Properties predicted by machine learning for known or invented materials (not calculations).

When LiV3Rh4Sb4 [No. 215] is calculated with ML-r2SCAN, the estimated band gap is 0.3 eV. When a film of Cd(0001) on anti-CdI2-type Ta2C(0001) is calculated with ML-r²SCAN+rVV10 (remark: this method failed a lab check), the W_sep is 2.9 J m⁻². When CaSrPdO3 [Imm2] is calculated with ML-r2SCAN, the static dielectric constant κ is 15. We ran an ML model of a dielectric-dependent hybrid + spin-orbit coupling on NaTa0.75Nb0.25O3/Sr0.5Pb0.5Sn0.75Ge0.25O3 on SrTiO3(001) (remark: this method failed a lab check) and found that its valence band offset (NaTa0.75Nb0.25O3 relative to Sr0.5Pb0.5Sn0.75Ge0.25O3) is -0.9 eV. We ran ML-r2SCAN on a dilute Zr dopant in fcc Cu and found that its E_sol relative to the pure solute element is 0.7 eV. We ran ML-r²SCAN+rVV10 with HSE06 band edges on SrTiN2(001)/Ca3SiO(100) and found that its valence band offset (SrTiN2 relative to Ca3SiO) is -1.8 eV. When the Hg0.3125Mg0.6875S0.3125Se0.6875–AlP0.1875As0.8125 heterointerface (substrate: InP(001)) is calculated with ML-HSE06 + spin-orbit coupling (remark: this method failed a lab check), the valence band offset (Hg0.3125Mg0.6875S0.3125Se0.6875 relative to AlAs0.8125P0.1875) is -0.9 eV. We ran ML-r2SCAN on Hf2MgZr2TlFe2 [P4/mmm] and found that its formation energy from the elements is -0.1 eV atom⁻¹. We ran ML-r2SCAN on amorphous Ni59Ta31P10 (remark: a learned potential made the glass) and found that its formation energy relative to the pure elements is -0.3 eV atom⁻¹. When β-Co(100) deposited on cubic SrHfO3(100) is calculated with ML-r²SCAN+rVV10 with HSE06 band edges (remark: this method failed a lab check), the Schottky barrier to the conduction band is 2.2 eV. When MnF2(100)/Er2O2Se(0001) is calculated with ML-r²SCAN+rVV10 with HSE06 band edges (remark: 4f levels left out), the valence band offset (MnF2 relative to Er2O2Se) is -1.6 eV. When an YGa2 contact on Si(110) is calculated with ML-r²SCAN with HSE06 band edges (remark: this method failed a lab check), the Schottky barrier to the conduction band is 0.4 eV.